Provenance: each value below was estimated by a machine-learned model emulating the named method, and none was calculated or measured. Some random noise has been added.

The estimated HSE06 functional places the binding energy for Cd substituting for Si and an extra Na atom between lattice sites in adjacent positions in the SiGe (F-43m) lattice (remark: all defects neutral) at 1.7 eV.
For the As vacancy in zinc-blende GaAs after capturing interstitial Co, estimated HSE06 gives the neutral-state binding energy as 2.5 eV.
Within the estimated r2SCAN+rVV10 approximation, the work of adhesion (energy per area to part the interface into relaxed surfaces, leaving the impurity where the energy is lower) for an interface holding 13.3 Cl atoms per square nanometre between In(101) and aluminium diboride-type MgB2(10-11) (remark: this method has passed no lab check, and failed one on pairs that react) takes the value about 1.29 J/m2.
In this work, the interstitial trapping energy for the vacancy-centred AsV cluster in Si with an extra Cu atom between lattice sites attached (remark: all defects neutral) at the estimated HSE06 level is about 3.6 eV.
When a substitutional Bi atom in the interfacial region of Na/Ge(110) (remark: an idealized interface) is treated with estimated r2SCAN, the segregation energy (negative when the best interface site is more stable than a site inside the semiconductor) is -1.9 eV.
The defect binding energy (pair and separate parts all uncharged, positive means bound) that estimated HSE06 assigns to interstitial Al immediately neighbouring a single H atom replacing Ge in SiGe is about 4.03 eV.
For a system consisting of the first-neighbour pair formed by an empty O lattice site and the Ni_i defect in α-Al2O3, the estimated HSE06 neutral-pair binding energy is 4.56 eV.
We consider the interface between Sb(0001) and B-ended ScB2(11-21) (aluminium diboride structure) containing 10.5 H atoms per square nanometre (remark: not checked against measurements), for which the estimated r2SCAN impurity-modified work of separation is 0.0 J/m2.
In this work, the association energy (energy released on pairing, with all species neutral) for an interstitial Nb atom and Br occupying one N site side by side in β-Si3N4 at the estimated HSE06 level is -0.7 eV.
System: a complex of a single Ba atom replacing Si and W at an interstitial site at nearest-neighbour separation in SiGe (F-43m); functional: estimated HSE06; neutral binding energy (referenced to the two isolated neutral defects, positive if pairing is favoured): 2.28 eV.
Question: For Pt at a site normally held by Ge in the first coordination shell of Zr substituting for Si in SiGe, ordered as zinc blende (the real alloy is random), what is the pair binding energy (energy of the isolated neutral defects minus that of the neutral pair) in estimated HSE06? Answer: 1.7 eV.
